Output of a DFT surrogate for materials that may not exist (not calculations):

Task: estimate the ML-r²SCAN+rVV10 result for FrCaP (francium calcium phosphide) (P-62m, No. 189) (T = 300 K).
Answer: four phonon percent of heat carrying phonons scattering 11.5

Q: What does ML-r²SCAN+U give for double perovskite CoNbO6Sr2 (Fm-3m, No. 225) (T = 300 K)?
A: The four phonon percent of heat carrying phonons scattering is 15.0.

Q: What does ML-r²SCAN+rVV10 give for ordered Hg0.2Cd0.8Se (R3m, No. 160) (T = 300 K)?
A: The four phonon percent of heat carrying phonons scattering is 37.8.

Task: estimate the ML-r2SCAN meta-GGA result for MgTaAsO6 (P-31c) (at 300 K).
Answer: four phonon percent of heat carrying phonons scattering 5.23

Task: estimate the ML-r2SCAN meta-GGA result for F8Lu7O8Sc (P1, No. 1) (T = 300 K).
Answer: four phonon percent of heat carrying phonons scattering 5.20

Task: estimate the ML-r2SCAN meta-GGA result for Mn2AlCr3S8 (manganese aluminum chromium sulfide) (P-1, No. 2) (T = 300 K).
Answer: four phonon percent of heat carrying phonons scattering 4.37

Q: What does ML-r²SCAN+rVV10 give for Cl9F3O4V4 (C2/m, No. 12) (T = 300 K)?
A: The four phonon percent of heat carrying phonons scattering is 24.7.

Task: estimate the ML-r2SCAN meta-GGA result for perovskite CaO3Tc (T = 300 K).
Answer: four phonon percent of heat carrying phonons scattering 7.8

Task: estimate the ML-r2SCAN meta-GGA result for ScGeAsO6 (P42nm) (at 300 K).
Answer: four phonon percent of heat carrying phonons scattering 2.88

Task: estimate the ML-r²SCAN+rVV10 result for BeZn2HgTe4 (beryllium zinc mercury telluride) (P-1, No. 2) (T = 300 K).
Answer: four phonon percent of heat carrying phonons scattering 19.3

Task: estimate the ML-r2SCAN meta-GGA result for Ba3ZnTa2O9 (P63/mmc) (at 300 K).
Answer: four phonon percent of heat carrying phonons scattering 11.8

Q: What does ML-r2SCAN meta-GGA give for Ca3LaRhO6 (R-3c) (at 300 K)?
A: The four phonon percent of heat carrying phonons scattering is 13.4.

Q: What does ML-r2SCAN meta-GGA give for barium metatantalate (Pbcn, No. 60) (T = 300 K)?
A: The four phonon percent of heat carrying phonons scattering is 6.6.

Q: What does ML-r²SCAN+U give for AgF6Sb2 (C2, No. 5) (T = 300 K)?
A: The four phonon percent of heat carrying phonons scattering is 25.5.

Task: estimate the ML-r2SCAN meta-GGA result for FeReO3 (iron rhenium oxide) (Pnma, No. 62) (T = 300 K).
Answer: four phonon percent of heat carrying phonons scattering 8.6

Task: estimate the ML-r2SCAN meta-GGA result for potassium pentafluoroaluminate (Cmcm, No. 63) (T = 300 K).
Answer: four phonon percent of heat carrying phonons scattering 22.0